Pd(001) in contact with MgF2(100) by ML-r2SCAN+rVV10 with HSE06 band edges -> electron barrier 3.10 eV
Ag(111) in contact with MgF2(110) by ML-r2SCAN+rVV10 with HSE06 band edges -> electron barrier 2.78 eV
Cu3Au(111) in contact with NaTaO3(010) by ML-r2SCAN+rVV10 with HSE06 band edges -> electron barrier 0.69 eV
Al(001) in contact with ZrSiO4(101) by ML-r2SCAN+rVV10 with HSE06 band edges -> electron barrier 2.01 eV
In(101) on LiTaO3(11−20) (lithium niobate structure) by ML-r2SCAN+rVV10 with HSE06 band edges -> electron barrier 0.92 eV
RuAl(110) in contact with LiF(110) by ML-r2SCAN+rVV10 with HSE06 band edges -> electron barrier 5.74 eV
Mo(110) in contact with bixbyite-type In2O3(110) by ML-r2SCAN+rVV10 with HSE06 band edges -> electron barrier -0.58 eV
Ga(010) in contact with CaF2(110) by ML-r2SCAN+rVV10 with HSE06 band edges -> electron barrier 4.18 eV
Cd(0001) in contact with Si2N2O(110) by ML-r2SCAN+rVV10 with HSE06 band edges -> electron barrier 4.12 eV
Zr(0001) on NaF(001) (rock salt structure) by ML-r2SCAN+rVV10 with HSE06 band edges -> electron barrier 2.12 eV
Sr(111) on Na2O(110) (antifluorite structure) by ML-r2SCAN+rVV10 with HSE06 band edges -> electron barrier 0.08 eV
Cu(001) in contact with KTaO3(110) by ML-r2SCAN+rVV10 with HSE06 band edges -> electron barrier -0.38 eV
Al(111) in contact with rutile-type GeO2(110) by ML-r2SCAN+rVV10 with HSE06 band edges -> electron barrier 0.43 eV
Pt(111) on LiGaO2(100) (β-NaFeO2 structure) by ML-r2SCAN+rVV10 with HSE06 band edges -> electron barrier 2.29 eV
Pd(111) on YOF(0001) (rhombohedral oxyfluoride structure) by ML-r2SCAN+rVV10 with HSE06 band edges -> electron barrier 3.85 eV
K(110) in contact with NaF(110) by ML-r2SCAN+rVV10 with HSE06 band edges -> electron barrier 1.56 eV
Co(0001) in contact with LaScO3(100) by ML-r2SCAN+rVV10 with HSE06 band edges -> electron barrier 2.24 eV
Al(001) in contact with BaWO4(101) by ML-r2SCAN+rVV10 with HSE06 band edges -> electron barrier 1.89 eV
CuAu(101) in contact with baddeleyite-type ZrO2(−111) by ML-r2SCAN+rVV10 with HSE06 band edges -> electron barrier 1.72 eV
Ir(001) in contact with corundum-type Ga2O3(11−20) by ML-r2SCAN+rVV10 with HSE06 band edges -> electron barrier 1.16 eV
Ag(111) in contact with BeO(11−20) by ML-r2SCAN+rVV10 with HSE06 band edges -> electron barrier 4.98 eV
Rh(001) on BaO(110) (rock salt structure) by ML-r2SCAN+rVV10 with HSE06 band edges -> electron barrier 1.01 eV
NiAl(110) in contact with AlF3(10−10) by ML-r2SCAN+rVV10 with HSE06 band edges -> electron barrier 2.52 eV
Cd(0001) in contact with BaO-terminated BaSnO3(001) by ML-r2SCAN+rVV10 with HSE06 band edges -> electron barrier -0.14 eV